Estimated by a model fitted to DFT

monoclinic HfO2 in P21/c, V_O vacancy next to a N atom at an interstitial site
functional: estimated HSE06
binding energy at E_F = the host's own trapped hole's level: -0.52 eV

crystalline InGaZnO4, with Ga and Zn ordered in rows, vacant In site paired with a Na interstitial
functional: ML-HSE06
stabilization energy of the pair in v_In(-2) + Na_i(+1) → v_In–Na_i(-1): 2.19 eV

wurtzite GaN, Sr on Ga's site next to interstitial Be
functional: ML-predicted HSE06
pair binding energy (Sr_Ga(-1) + Be_i(+2) → Sr_Ga–Be_i(+1)): 1.54 eV

alpha-Al2O3 in R-3c, Hf on Al's site next to interstitial Na
functional: ML-HSE06
binding energy for Hf_Al(-1) + Na_i(-1) → Hf_Al–Na_i(-2): 1.78 eV

3C-SiC, first-neighbour pair formed by a single Bi atom replacing C and substitutional N on the Si site
functional: ML-predicted HSE06
energy released by the reaction Bi_C(+1) + N_Si(0) → Bi_C–N_Si(+1): 1.77 eV

monoclinic ZrO2, Y replacing a Zr atom beside Re substituting for Zr
functional: ML-HSE06
binding energy for Re_Zr(-2) + Y_Zr(-1) → Re_Zr–Y_Zr(-3): -0.31 eV

α-quartz SiO2, As on Si's site next to P on O's site
functional: surrogate HSE06
energy gain upon As_Si(+1) + P_O(-1) → As_Si–P_O(0): 3.37 eV

wurtzite AlN, nearest-neighbor pair of substitutional Sn on the Al sublattice and Hf on the Al site
functional: estimated HSE06
binding energy (positive if they attract) (Hf_Al(0) + Sn_Al(-1) → Hf_Al–Sn_Al(-1)): 1.21 eV